SrSn0.75Ti0.25O3/Ba0.5Pb0.5ZrO3 on NdScO3(001)
functional: an ML model of a dielectric-dependent hybrid+SOC
remark: this method failed a lab check
CBM of Ba$_{0.5}$Pb$_{0.5}$ZrO$_3$ relative to SrSn$_{0.75}$Ti$_{0.25}$O$_3$: -0.09 eV

Sr0.5Pb0.5Zr0.75Hf0.25O3/PbTiO3 on SrZr0.25Sn0.75O3(001)
functional: an ML model of a dielectric-dependent hybrid+SOC
remark: this method failed a lab check
CBM of PbTiO$_3$ relative to Sr$_{0.5}$Pb$_{0.5}$Zr$_{0.75}$Hf$_{0.25}$O$_3$: -1.65 eV

β-Al0.25In0.25Ga1.5O3/β-Al0.75Ga1.25O3 on β-Al0.5Ga1.5O3(001)
functional: an ML model of a dielectric-dependent hybrid+SOC
remark: this method failed a lab check
CBM of β-Al$_{0.75}$Ga$_{1.25}$O$_3$ relative to β-Al$_{0.25}$In$_{0.25}$Ga$_{1.5}$O$_3$: 0.68 eV

K$_{0.5}$Ag$_{0.5}$TaO$_3$/CaSn$_{0.5}$Ge$_{0.5}$O$_3$ heterojunction, pseudomorphic on LaAlO$_3$(001)
functional: an ML model of a dielectric-dependent hybrid+SOC
remark: this method failed a lab check
CBM of CaSn$_{0.5}$Ge$_{0.5}$O$_3$ relative to K$_{0.5}$Ag$_{0.5}$TaO$_3$: 0.70 eV

PbTiO$_3$/LaAlO$_3$ heterojunction, pseudomorphic on LaScO$_3$(001)
functional: an ML model of a dielectric-dependent hybrid+SOC
remark: this method failed a lab check
CBM of LaAlO$_3$ relative to PbTiO$_3$: 1.81 eV

SrHf$_{0.75}$Ti$_{0.25}$O$_3$/KTaO$_3$ heterojunction, pseudomorphic on KNbO$_3$(001)
functional: an ML model of a dielectric-dependent hybrid+SOC
remark: this method failed a lab check
CBM of KTaO$_3$ relative to SrHf$_{0.75}$Ti$_{0.25}$O$_3$: -1.06 eV

LaSc$_{0.25}$In$_{0.75}$O$_3$/YSc$_{0.5}$Lu$_{0.5}$O$_3$ heterojunction, pseudomorphic on KTaO$_3$(001)
functional: an ML model of a dielectric-dependent hybrid+SOC
remark: this method failed a lab check
CBM of YSc$_{0.5}$Lu$_{0.5}$O$_3$ relative to LaSc$_{0.25}$In$_{0.75}$O$_3$: 1.18 eV

Sr$_{0.5}$Pb$_{0.5}$Ti$_{0.75}$Ge$_{0.25}$O$_3$/LaAlO$_3$ heterojunction, pseudomorphic on Na$_{0.5}$Ag$_{0.5}$Ta$_{0.5}$Nb$_{0.5}$O$_3$(001)
functional: an ML model of a dielectric-dependent hybrid+SOC
remark: this method failed a lab check
CBM of LaAlO$_3$ relative to Sr$_{0.5}$Pb$_{0.5}$Ti$_{0.75}$Ge$_{0.25}$O$_3$: 1.72 eV

β-Al0.75In0.25GaO3/β-AlGaO3 on β-Al0.75Ga1.25O3(−201)
functional: an ML model of a dielectric-dependent hybrid+SOC
remark: this method failed a lab check
CBM of β-AlGaO$_3$ relative to β-Al$_{0.75}$In$_{0.25}$GaO$_3$: 0.37 eV

KNbO3/LaAl0.25Sc0.75O3 on Ba0.5Pb0.5ZrO3(001)
functional: an ML model of a dielectric-dependent hybrid+SOC
remark: this method failed a lab check
CBM of LaAl$_{0.25}$Sc$_{0.75}$O$_3$ relative to KNbO$_3$: 3.05 eV

SrTiO$_3$/K$_{0.5}$Na$_{0.5}$Ta$_{0.25}$Nb$_{0.75}$O$_3$ heterojunction, pseudomorphic on SrTiO$_3$(001)
functional: an ML model of a dielectric-dependent hybrid+SOC
remark: this method failed a lab check
CBM of K$_{0.5}$Na$_{0.5}$Ta$_{0.25}$Nb$_{0.75}$O$_3$ relative to SrTiO$_3$: -0.51 eV

La0.5Bi0.5InO3/PbZrO3 on KTaO3(001)
functional: an ML model of a dielectric-dependent hybrid+SOC
remark: this method failed a lab check
CBM of PbZrO$_3$ relative to La$_{0.5}$Bi$_{0.5}$InO$_3$: -0.83 eV

SrZr$_{0.25}$Hf$_{0.75}$O$_3$/Ba$_{0.5}$Pb$_{0.5}$HfO$_3$ heterojunction, pseudomorphic on SrHfO$_3$(001)
functional: an ML model of a dielectric-dependent hybrid+SOC
remark: this method failed a lab check
CBM of Ba$_{0.5}$Pb$_{0.5}$HfO$_3$ relative to SrZr$_{0.25}$Hf$_{0.75}$O$_3$: -1.06 eV

SrGeO$_3$/LaGa$_{0.25}$Sc$_{0.75}$O$_3$ heterojunction, pseudomorphic on KTaO$_3$(001)
functional: an ML model of a dielectric-dependent hybrid+SOC
remark: this method failed a lab check
CBM of LaGa$_{0.25}$Sc$_{0.75}$O$_3$ relative to SrGeO$_3$: 3.95 eV

KNbO$_3$/BiInO$_3$ heterojunction, pseudomorphic on KTaO$_3$(001)
functional: an ML model of a dielectric-dependent hybrid+SOC
remark: this method failed a lab check
CBM of BiInO$_3$ relative to KNbO$_3$: 1.35 eV

PbSnO3/BaTiO3 on SrSnO3(001)
functional: an ML model of a dielectric-dependent hybrid+SOC
remark: this method failed a lab check
CBM of BaTiO$_3$ relative to PbSnO$_3$: -0.21 eV